Values estimated by a neural network for possibly hypothetical materials

junction between β-Al0.5In0.5GaO3 and β-Al1.25In0.5Ga0.25O3, (001) orientation, at the in-plane lattice constant of β-Al0.75In0.25GaO3
functional: an ML model of a dielectric-dependent hybrid+SOC
remark: this method failed a lab check
electron barrier from the first layer into the second: 0.5 eV

barium yttrium copper sulfide BaYCuS3 [Cmcm, orthorhombic]
functional: ML-HSE
estimated band gap: 2.1 eV

Ce3Si6N11 [P4bm]
functional: ML-r²SCAN
mean electron effective mass: 24 electron masses

InSe monolayer/Ag(100)
functional: ML-r2SCAN+rVV10 with HSE06 band edges
remark: this method failed a lab check
electron barrier: 0.1 eV

Sn [Fd-3m], dilute Nb solute
functional: ML-r²SCAN
heat of solution from its element: 2.8 eV

BaGeS2 [R3m, rhombohedral]
functional: ML-HSE
electronic permittivity: 6.5

GaTeCl [Pnnm, orthorhombic], silicon replacing gallium (SiGa), at the defect's most favorable μ limit
functional: ML-r2SCAN+rVV10 with HSE06 band edges
remark: further charges may be stable
formation energy with Fermi level in mid gap: 1.0 eV

BaSO4 [P-31m, trigonal]
functional: ML-r²SCAN
remark: without LO-TO splitting
highest zone-center phonon frequency: 1161 cm⁻¹

Y3Pd4Al2 intermetallic [C2/m, monoclinic]
functional: ML-r²SCAN
estimated band gap: 0.0 eV

Cs3OCl [P6_3/mmc, hexagonal]
functional: ML-r²SCAN
static dielectric constant: 10

MgTi2O2(PO4)2 [P21/c], Mn on Mg's site
functional: ML-r2SCAN with HSE06 band edges
remark: further charges may be stable
transition level above valence band (+1/0): 2.6 eV

iron silicide FeSi [P6/mmm, hexagonal], (11-21) slab
functional: an ML model of the study of adsorption in HSE06 (starting from r2SCAN's structures)
adsorption energy of NH3 by HSE06: -1.1 eV